Crystal, Space group, Case, Functional, Remark, Result
InAs/Cd0.0625Mg0.9375S0.4375Se0.5625 heterojunction (substrate: InP(110)), -, -, ML-HSE06 + spin-orbit coupling, this method failed a lab check, hole barrier from the first layer into the second 2.07 eV
Mg in the Cu matrix (T = 850 K), -, -, ML-DFT-r2SCAN, -, free energy of segregation to grain boundaries -0.44 eV
RbSmMnSe3, Cmcm, (041) surface, ML-r2SCAN+rVV10, -, surface energy 0.52 J/m2
Ca8In2Sc, C2/m, -, ML-DFT-PBEsol, -, bulk modulus 25.3 GPa
YRh/GaSb (001) metal-semiconductor junction, -, -, ML-r2SCAN with HSE06 band edges, this method failed a lab check, electron barrier 0.12 eV
Sc2MoO5, Cc, -, ML-r2SCAN+U, -, formation energy -3.17 eV/atom
β-Al0.25In0.5Ga1.25O3/β-(AlxGa1−x)2O3 (x = 0.375) heterojunction (substrate: β-Al0.75Ga1.25O3(001)), -, -, an ML model of a dielectric-dependent hybrid + spin-orbit coupling, this method failed a lab check, hole barrier from the first layer into the second 0.33 eV
P21/m Zn3Mo2O9(101) on P42/mnm CrO2(100), -, -, ML-r2SCAN+rVV10, this method failed a lab check, work of separation 0.83 J/m²
tetragonal Be16Ge15CAs32, "P-4, no. 81", "(001) surface, from the bulk band edges", ML-DFT-HSE06, -, ionization energy 5.27 eV
hexagonal TiPd3, "P6_3/mmc, no. 194", (10-10) surface, ML-DFT-r2SCAN, -, surface energy 1.88 J/m2
Au (100) [Fm-3m] deposited on B4C (010) [Cm], -, -, ML-r2SCAN+rVV10 with HSE06 band edges, this method failed a lab check, electron barrier 2.39 eV
"amorphous Se-Ge-Si-Sb (36 at.% Ge, 15 at.% Si and 11 at.% Sb, balance Se)", -, -, ML-r2SCAN+D3, a learned potential made the glass, formation energy -0.07 eV/atom
hexagonal SmAuPb, "P6_3mc, no. 186", -, ML-DFT-r2SCAN, -, bulk modulus 77 GPa
Pb (111)/LaOCl (001) (matlockite structure) interface, -, -, ML-r2SCAN+rVV10, this method failed a lab check, work of separation 0.26 J/m²
P-3m1 CaMg2Bi2(01-11) on Fddd RuAl2(111), -, -, ML-r2SCAN+rVV10 with HSE06 band edges, -, valence offset (film less substrate) -0.27 eV
a-Al0.9Si0.1O1.33N0.15 gate dielectric on Si, -, -, ML-r2SCAN with hybrid band edges, a learned potential made the glass; this method failed a lab check, electron barrier 1.47 eV
orthorhombic Cs2Mg3SiP4, "Pna2_1, no. 33", -, ML-DFT-HSE06, -, predicted band gap 2.13 eV
monoclinic NaTh2(AsO4)3, "Cc, no. 9", sodium vacancy, ML-r2SCAN with HSE06 band edges, further charges may be stable, transition level above valence band (0/-1) 1.38 eV
"R-3c AlF3(01-12) on P63mc ZnO(11-20), fit 3", -, -, ML-r2SCAN+rVV10 with HSE06 band edges, -, valence offset (film less substrate) -3.69 eV
Zn2PdF6, P42/mnm, at 300 K, ML-r2SCAN+U, -, isotopically pure lattice thermal conductivity 6.3 W/(m K)
tetragonal Li2InGaTe4, "I-4, no. 82", (110) surface, ML-DFT-r2SCAN, -, surface energy 0.37 J/m2
In5Ga2, C2/c, -, ML-DFT-r2SCAN, -, plasma frequency 6.72 eV
orthorhombic BaCd2F6, "Pbcn, no. 60", (311) surface, ML-DFT-r2SCAN, -, ionization energy 7.65 eV
tetragonal AgIn3Sb2Se2, "P-4m2, no. 115", -, ML-HSEsol, without LO-TO splitting, highest zone-center phonon frequency 196 cm-1
Sb(0001) on TeO2(101) (paratellurite structure), -, -, ML-r2SCAN+rVV10 with HSE06 band edges, -, electron barrier 1.66 eV
orthorhombic PdAu8Sn2, "Immm, no. 71", (001) surface, ML-DFT-r2SCAN, -, work function 4.76 eV
orthorhombic GeB2S4, "Cccm, no. 66", -, ML-DFT-r2SCAN, without LO-TO splitting, highest zone-center phonon frequency 751 cm-1
MoSSe monolayer (Se side down) in contact with Hf (0001), -, -, ML-r2SCAN+rVV10 with HSE06 band edges, this method failed a lab check, electron barrier 0.79 eV
InxGa1−xP (x = 0.8125)/In0.5625Ga0.4375As0.625Sb0.375 heterojunction (substrate: GaSb(001)), -, -, ML-HSE06 + spin-orbit coupling, this method failed a lab check, electron barrier from the first layer into the second -0.19 eV
In5Te6, R-3m, -, ML-r2SCAN+rVV10, -, shear modulus 19.0 GPa
crystalline PdNb on amorphous ZrO2, -, -, ML-DFT-r2SCAN, a learned potential made the glass; this method failed a lab check, effective work function 3.93 eV
YV4Zn8, I4/mmm, -, ML-DFT-r2SCAN, -, predicted band gap 0.00 eV